ML-r2SCAN meta-GGA gives amorphous Y80Si10Ta10 oxide (remark: a learned potential made the glass) a static dielectric constant of 18. ML-r2SCAN meta-GGA gives Ta2Co2RhSb2 (No. 115) a bulk elastic modulus of 183 GPa. ML-r2SCAN+rVV10 predicts that LiSn(HPO4)F (No. 14) has a shear modulus μ of 20 GPa. ML-r2SCAN+U predicts that Mn2Al3CoO8 (No. 166) (at 300 K) has an isotope-pure lattice thermal conductivity (LTC) of 23 W m-1 K-1. ML-HSE06 + spin-orbit coupling predicts that Al0.6875Ga0.3125N/In0.125Ga0.875N on GaN(10−10) (remark: this method failed a lab check) has a valence-band edge of Al0.6875Ga0.3125N above that of In0.125Ga0.875N of -0.5 eV. ML-r2SCAN+D3 gives Si6As22Se72 glass (remark: a learned potential made the glass) a predicted electronic band gap ignoring tail states of 1.7 eV. ML-HSE06 hybrid DFT gives N vacancy in C2H4N8O2Zn (C2/c) (remark: further charges may be stable) a (0/-1) acceptor level above the valence band of 4.4 eV. ML-r2SCAN meta-GGA gives CsC9 (C2/m) a plasma frequency of 3.9 eV. ML-r2SCAN meta-GGA gives a stack with a mixed oxide of titanium (75%) and thorium (25%) between amorphous SiO2 and amorphous HfO2 (remark: a learned potential made the glass; this method failed a lab check; the HfO2 is largely crystalline) a gate threshold voltage shift of -0.14 V. ML-r2SCAN+rVV10 with HSE06 band edges predicts that cubic SrN2O6(110) with a trigonal MgCl2(0001) overlayer has a valence-band edge of MgCl2 above that of SrN2O6 of 0.3 eV. ML-HSE06 hybrid DFT predicts that the (001) surface of B2SbP (I-42d) (from the bulk band edges) has an ionization potential (IP) of 5.1 eV. ML-r2SCAN meta-GGA gives a (112)-oriented surface of Li2ScAl9C2Se12 (No. 115) a surface energy of 0.8 J/m2. ML-HSE06 on a learned potential's paths predicts that Ca migration by the vacancy mechanism in Ca2Np2O7 (Cmc21) (charge: 2, path: the easiest) has a migration barrier of 1.2 eV. ML-r2SCAN+rVV10 gives Ge30Sb31P6S33 glass (remark: a learned potential made the glass) a formation energy per atom of 0.0 eV atom⁻¹. ML-r2SCAN meta-GGA predicts that Cs2Li2GeO4 (No. 2) (at 300 K) has an isotope-pure lattice thermal conductivity (LTC) of 1.1 W m-1 K-1. ML-r2SCAN meta-GGA predicts that a stack with a mixed oxide of vanadium (75%) and titanium (25%) between amorphous SiO2 and amorphous HfO2 (remark: a learned potential made the glass; this method failed a lab check; the HfO2 is largely crystalline) has a gate threshold voltage shift of -0.22 V. ML-r2SCAN+rVV10 with HSE06 band edges predicts that Sb(0001) on KBr(001) (rock salt structure) has an Ec − EF at the interface of 3.1 eV. ML-r2SCAN meta-GGA gives a neutral niobium vacancy defect in SrNbWO6 (No. 123) (Nb-rich) a formation energy of 4.0 eV. ML-r2SCAN+rVV10 predicts that Cu2PdGeS4 (No. 31) (remark: without LO-TO splitting) has a highest Γ-point phonon frequency of 397 1/cm. ML-r2SCAN meta-GGA predicts that a dilute Cr solute in Ru (No. 194) has an enthalpy of solution from the pure element of 0.2 eV. ML-r2SCAN meta-GGA gives AgInW2O8 (No. 15) a shear modulus μ of 44 GPa. ML-r2SCAN with HSE06 band edges predicts that O vacancy in LaSc3O6 (Ia-3) (in the growth that favours it most) (remark: further charges may be stable) has an E_form (EF at midgap) of -1.6 eV. ML-r2SCAN+rVV10 with HSE06 band edges predicts that Al3Sc(111) deposited on InTaO4(010) has an Ec − EF at the interface of 1.2 eV. ML-HSE06 hybrid DFT predicts that Ca3Br2NCl (No. 6) has a predicted electronic band gap of 3.8 eV.